Every entry in this file is a machine-learned estimate of what the listed functional would return, not a calculated or measured result. Some random noise has been added.

Going by estimated r2SCAN, the interfacial work of separation for a film of Pt(001) on TiO$_2$(100) (rutile structure) with B at a coverage of 1/3 ML at the interface (remark: not checked against measurements) should be 0.45 J m⁻².
Note that the estimated r2SCAN bulk-to-interface transfer energy (dopant energy at the best interface site minus that in the semiconductor) for the VN (rock salt)/Si(110) heterointerface hosting Se substituting for Si (remark: an idealized interface) is -1.2 eV.
System: Nb on Ge's site next to Ta on Ge's site in zinc-blende SiGe (F-43m, an ordered alloy); functional: estimated HSE06; association energy (positive means attraction) for neutral pair from neutral constituents: 1.09 eV.
The estimated HSE06 value of the binding energy (positive if they attract) (between neutral defects) for Ga on La's site next to Li on La's site in hexagonal La2O3 (P-3m1) is 0.4 eV.
Density functional theory with estimated HSE06 puts the binding energy of the complex (neutral defects, energy released on pairing) for the complex formed by an Ag dopant on a Si site and a Pt dopant on a Si site in zincblende Si₀.₅Ge₀.₅ (F4̄3m, alloy in an ordered configuration) at 0.2 eV.
